Surrogate-model predictions

monoclinic HfO₂ in P2₁/c, No. 14, defect pair of Cu substituting for Hf and Al substituting for Hf by estimated DFT-HSE06 -> association energy (n-type limit, EF = Ec, positive = bound) -0.08 eV